Surrogate-model predictions for possibly hypothetical materials

AgTi3Mg8 (C2/m, monoclinic) was studied in ML-r2SCAN+U, where its zero-point energy correction equals 35.8 meV/atom.